Estimates, from a fitted model

For each compound: ML-estimated thermal conductivity [W m⁻¹ K⁻¹]; ML-estimated bulk modulus [GPa]; ML-estimated mean atomic volume [Å³/atom]; ML-estimated enthalpy of formation [eV atom⁻¹]
Ba3AlSb3: 0.84 30.4 38 -1.0
Gd2.92Pb0.08Fe5O12 (Ia-3d, No. 230): 4.53 156 12.1 -2.5
Mg2Ge0.17Si0.83: 4.24 55 21 -0.25
TiAsTe3: 0.91 40.1 27 -0.48
Ca2.958Mn0.003Al1.94Fe0.0594Si3B0.0396O12: 6.9 169 10.4 -3.4
ZnBi4S7 (C2/m): 0.81 46.9 25 -0.41
CuCr0.89Fe1.11Te4: 2.65 38.4 23 -0.23
Ca4InB3O10: 2.38 100 12.0 -3.0
Ta3Tb3Fe5Bi3O24: 1.64 143 12.4 -2.5
ZrRhPtAs2: 9.5 158 16.5 -0.8
Bi2Se2O: 1.06 62 24 -0.65
Li0.3Ta0.96Ti0.04S2: 2.41 76 18.3 -1.3
Ca2ZrSe4: 1.48 48.9 27 -1.9
SiNiSb (F-43m, No. 216): 27.4 111 16.8 -0.24
KAgTe: 1.03 25.7 30 -0.70
ZnBr0.06I1.94: 1.19 14.1 37 -0.76